crystal & space group & system & method & remark & result \\
\hline
Pnma SrCaSn(001)/R-3m Ba$_{3}$As$_{2}$O$_{8}$(0001) heterojunction, lattice match 2 & - & - & ML-r²SCAN+rVV10 with HSE06 band edges & - & valence band offset of SrCaSn with respect to Ba$_{3}$As$_{2}$O$_{8}$ 5.50 eV \\
amorphous Hf83Si17 oxide & - & - & ML-r²SCAN+rVV10 & a learned potential made the glass & density 8.26 g/cc \\
Cu$_{2}$GeMgSe$_{4}$ & I-42m & interstitial Li (Li$_\text{i}$) & an ML model of the study of a defect (r²SCAN+rVV10, against HSE06's band edges) & further charges may be stable & defect formation energy for a midgap Fermi level, minimized over the allowed atomic chemical potentials 0.85 eV \\
Cd$_{2}$F$_{5}$Rb & Immm & - & ML-r2SCAN meta-GGA & - & CBM effective mass 0.50 m_e \\
B$_{2}$CaO$_{6}$Te & Cc & - & ML-r2SCAN meta-GGA & - & static dielectric constant κ 10.7 \\
Sr2LiNb2N5 & R-3m & - & ML-HSE06 hybrid DFT & - & estimated bandgap 1.36 eV \\
C$_{6}$Nb & R-3m & Nb–C antisite pair, charge: 0 & ML-r2SCAN meta-GGA & - & energy cost of swapping two nearby atoms 6.11 eV \\
MgOs$_{4}$Ta$_{3}$ & I4/mmm & (100) slab & ML-r2SCAN meta-GGA & - & specific surface energy 2.73 J m-2 \\
Br$_{2}$ClF$_{9}$La$_{12}$O$_{12}$ & P2$_{1}$/c & - & ML-r2SCAN meta-GGA & - & CBM effective mass 3.6 m_e \\
amorphous Sn34Zr30Zn23In13 oxide & - & - & ML-r²SCAN+rVV10 & a learned potential made the glass & elastic modulus (E) 121 GPa \\
crystalline Nb3MnC4 on amorphous ZrO2 & - & - & ML-r2SCAN meta-GGA & a learned potential made the glass & W$_{sep}$ (unrelaxed) 1.55 J m-2 \\
Al$_{3}$As$_{2}$C$_{2}$Hf & P3m1 & - & ML-r2SCAN meta-GGA & - & formation enthalpy -0.38 eV/atom \\
I$_{6}$K$_{2}$Rb$_{3}$Tl & P6$_{3}$/mmc & - & ML-r²SCAN+rVV10 & - & CBM effective mass 0.75 m_e \\
Sb$_{2}$SeSiZn$_{2}$ & I-4m2 & - & ML-r2SCAN meta-GGA & - & B$_{0}$ 58 GPa \\
IrSiTe$_{3}$ & R-3 & interstitial Co (Co$_\text{i}$) & an ML model of the study of a defect (r²SCAN+rVV10, against HSE06's band edges) & further charges may be stable & defect formation energy for a midgap Fermi level, minimized over the allowed atomic chemical potentials 1.90 eV \\
As$_{2}$La$_{2}$Se$_{3}$Y$_{2}$ & I-4 & - & ML-r²SCAN+rVV10 & - & m$_{h}$* 0.46 m_e \\
LaSb & Fm-3m & (001) slab & ML-r2SCAN meta-GGA & - & WF 3.82 eV \\
Hf$_{2}$Pt$_{9}$Tl$_{4}$ & I4/m & (123) slab & ML-r2SCAN meta-GGA & - & DFT-r2SCAN adsorption energy of atomic chlorine -1.59 eV \\
B$_{3}$GaO$_{9}$Sr$_{3}$ & R-3 & neutral Ga vacancy (V$_\text{Ga}$), in the gallium-rich limit & ML-r2SCAN meta-GGA & - & formation enthalpy 9.68 eV \\
Ta$_{2}$O$_{5}$-La$_{2}$O$_{3}$-TiO$_{2}$ glass (29.1 mol% TiO$_{2}$ and 21.4 mol% La$_{2}$O$_{3}$, balance Ta$_{2}$O$_{5}$) & - & - & ML-r2SCAN meta-GGA & a learned potential made the glass & dielectric constant κ (static) 21.3 \\
AcMg4Tl2 & P42/mnm & (111) surface & ML-r2SCAN meta-GGA & - & DFT-r2SCAN adsorption energy of atomic fluorine -2.78 eV \\
Fm-3m SrS(100) grown on Fd-3m ZnGa$_{2}$O$_{4}$(100) & - & - & ML-r²SCAN+rVV10 & this method failed a lab check & W$_{sep}$ 1.35 J m-2 \\
Al$_{2}$O$_{3}$-HfO$_{2}$-Sc$_{2}$O$_{3}$-SrO glass (27.6 mol% SrO, 22.1 mol% Al$_{2}$O$_{3}$ and 15.9 mol% Sc$_{2}$O$_{3}$, balance HfO$_{2}$) & - & - & ML-r2SCAN meta-GGA & a learned potential made the glass & dielectric constant κ (static) 14.1 \\
TiTe$_{2}$ contact to HfSe$_{2}$ monolayer & - & - & ML-r²SCAN+rVV10 with HSE06 band edges & this method failed a lab check & φ$_{Bn}$ 0.31 eV \\
ordered LaSb$_{0.75}$As$_{0.25}$ & Pm-3m & - & ML-r²SCAN+rVV10 & - & estimated bandgap 0.00 eV \\
amorphous Si51Ge34P7Te8 & - & - & ML-r2SCAN meta-GGA & a learned potential made the glass & dielectric constant κ (static) 17.8 \\
interface between largely disordered RuY and HfO$_{2}$ & - & - & ML-r2SCAN meta-GGA & a learned potential made the glass & W$_{sep}$ (unrelaxed) 4.09 J m-2 \\
TaW17MoO35 & Cm & - & ML-HSE06 hybrid DFT & - & estimated bandgap 1.06 eV \\
film of Pb(111) on corundum-type In$_{2}$O$_{3}$(11−20) & - & - & ML-r²SCAN+rVV10 & this method failed a lab check & W$_{sep}$ 0.82 J m-2 \\
HfMn$_{3}$Si$_{2}$ & C2/m & (11-3) slab & ML-RPBE & - & E$_{ad}$ of N using RPBE -1.31 eV \\
Nb$_{3}$O$_{22}$S$_{4}$V & P-1 & (100) slab & ML-r²SCAN+rVV10 & - & E$_{vac}$ − E$_{VBM}$ 8.99 eV \\
Br$_{6}$Cl$_{6}$MgNa$_{6}$Pt & Cm & - & ML-r²SCAN+rVV10 & - & CBM effective mass 1.79 m_e \\